| formula | functional | n-type Schottky barrier [eV] |
|---|---|---|
| Cu(111) on La2O3(0001) (A-type sesquioxide structure) | ML-r2SCAN+rVV10 with HSE06 band edges | 2.28 |